Approximate values from a learned model for real and hypothetical materials:

Q: What does ML-r2SCAN and HSE06 give for Sc₂GeO₅ (Cmcm)?
A: The optical permittivity ε_opt is 3.6.